Estimated by a model fitted to DFT

* orthorhombic LaGaO3 (100)/cubic LaN (100): estimated r2SCAN+rVV10 work of separation 1.03 J/m^2